{"formula": "La2NbO(PO4)2Cl", "sg": "P2_1", "xc": "ML-r²SCAN", "mean electron mass [electron masses]": 9.6}